Rough figures, taken from calculations and perturbed at random

compound; space group; system; theory; remark; result
monoclinic HfO2; P21/c; Ta replacing a Hf atom beside a Sr atom occupying a Hf site; approximate HSE06; "the host may rearrange around Sr_Hf–Ta_Hf(+2); the host may rearrange around Sr_Hf–Ta_Hf(+1)"; transition level for +2/+1 relative to the VBM 0.36 eV
4H-SiC; P63mc; Si occupying one C site paired with one Si atom in place of a host C atom at nearest-neighbour distance; approximate HSE06; -; E(+2/+1) − E_VBM 0.28 eV